monolayer arsenene on Ru(0001); ML-r²SCAN+rVV10; unrelaxed W_sep: 2.04 J/m2
1L-PtSe2 supported on 1T-TaSe2; ML-r²SCAN+rVV10; unrelaxed W_sep: 0.29 J/m2